Surrogate-model predictions

[estimated hybrid DFT (HSE06)] monoclinic HfO2 (P21/c), interstitial Cr next to interstitial H (remark: shallow levels aren't counted): transition level above valence band (+4/+3) = 1.88 eV
[ML-predicted hybrid DFT (HSE06)] Si, substitutional Pd dopant next to a substitutional P dopant (remark: shallow levels aren't counted): transition level above valence band (0/-1) = 1.01 eV
[ML-hybrid DFT (HSE06)] rhombohedral LaAlO₃, Al-site vacancy next to O-site P (remark: shallow levels aren't counted): transition level above valence band (-3/-4) = 3.26 eV
[ML-hybrid DFT (HSE06)] 4H-SiC, C-site Sn next to Si-site Be (remark: shallow levels aren't counted): transition level above valence band (+3/+2) = 0.1 eV